The following values are all machine-learning estimates of the named functional's results, rather than calculations or measurements. Some random noise has been added.

Question: For a layer of Rh(111) on a substrate of cubic perovskite-type KTaO3(110) with N impurities at 1.0e15 cm⁻² sandwiched between them (remark: this method failed a lab check: a work of adhesion's change between two substrates), what is the impurity-modified work of separation in estimated r2SCAN+rVV10? Answer: 0.5 J/m2.
For the work of adhesion (energy per area to part the interface into relaxed surfaces, leaving the impurity where the energy is lower) of the Pb(111)/Al-ended 211 MAX-type Ti2AlC(0001) junction incorporating 8.3 atoms of O per square nanometre (remark: not checked against measurements), estimated r2SCAN yields 0.3 J/m².
The entry for a film of Al(111) on HfO2(101) (tetragonal zirconia structure) with an amount of N equivalent to 0.57 ML at the interface (remark: this method failed a lab check: a work of adhesion's change between two substrates) records the estimated r2SCAN+rVV10 impurity-modified work of separation as 2.6 J/m2.
For a system consisting of a layer of Sb(0001) on a substrate of Sr-ended SrMoO3(001) (cubic perovskite structure) with B at an areal density of 9.6 nm^-2 sandwiched between them (remark: not checked against measurements), the estimated r2SCAN relaxed interfacial work of separation is 0.5 J/m2.
At the estimated r2SCAN+rVV10 level, the work of separation for the Zn(0001)/V-ended V3Si(111) (A15 structure) interface with 7.9e14 O atoms per square centimetre (remark: this method has passed no lab check, and failed one on pairs that react) is 1.0 J/m2.
Entry for HfSi(111) (FeB structure) coated with TiN(001), with Cr impurities at 7.3e14 cm⁻² at the boundary (remark: not checked against measurements): estimated r2SCAN relaxed adhesion energy (work per area to split the interface, minimized over which surface keeps the impurity) = 1.9 J/m2.
For an overlayer of In(101) on HfO2(-111) (baddeleyite structure) with 4.6 atoms/nm² of Cr at the buried interface (remark: not checked against measurements), estimated r2SCAN gives the relaxed work of separation as 0.5 J/m².
We consider the Au(111)/WO3(001) (monoclinic tungsten trioxide structure) boundary decorated with 1.8e14 F atoms per square centimetre (remark: this method failed a lab check: a work of adhesion's change between two substrates), for which the estimated r2SCAN+rVV10 relaxed interfacial work of separation is 0.68 J/m².
Within the estimated r2SCAN+rVV10 approximation, the work of separation after relaxation for Rh(111)/monazite-type LaPO4(010) with a sheet density of 9.3e14 B atoms per cm² between film and substrate (remark: this method failed a lab check: a work of adhesion's change between two substrates) takes the value 0.7 J/m2.
Estimated r2SCAN+rVV10 predicts the relaxed separation work for Cu(111)/rutile-type SnO2(101) with 13.5 atoms/nm² of Mn between film and substrate (remark: this method failed a lab check: a work of adhesion's change between two substrates) to be 3.3 J/m².
Checked the estimated r2SCAN relaxed work of adhesion for the Co(0001)/Ta2O5(100) (B-type pentoxide structure) interface with 11.2 O atoms per square nanometre (remark: not checked against measurements) and got 0.4 J/m².
